ordered Ba$_{0.5}$Ca$_{2.5}$As$_{2}$ (space group P$\bar{3}$m1)
functional: ML-r²SCAN+rVV10
bulk modulus B$_{0}$: 39.7 GPa

Zn$_{3}$Ga$_{7}$Ge$_{7}$Ir$_{3}$ (space group I4/mmm)
functional: ML-DFT (r2SCAN)
bulk modulus B$_{0}$: 103 GPa

Ca$_{8}$RuPt$_{3}$O$_{16}$ (space group P$\bar{3}$m1)
functional: ML-DFT (r2SCAN)
bulk modulus B$_{0}$: 130 GPa

Pt$_{3}$Ga$_{3}$B$_{4}$ (space group Im$\bar{3}$m)
functional: ML-DFT (r2SCAN)
bulk modulus B$_{0}$: 179 GPa

PaRuSiP$_{7}$ (space group P$\bar{3}$)
functional: ML-DFT (r2SCAN)
bulk modulus B$_{0}$: 132 GPa

Y8Sr2Zn (space group C2/m)
functional: ML-DFT (r2SCAN)
bulk modulus B$_{0}$: 31.6 GPa

Gd$_{3}$Y$_{13}$Bi$_{4}$O$_{30}$ (space group P1)
functional: ML-DFT (r2SCAN)
bulk modulus B$_{0}$: 118 GPa

ZrRhZn (space group Cmcm)
functional: ML-DFT (r2SCAN)
bulk modulus B$_{0}$: 154 GPa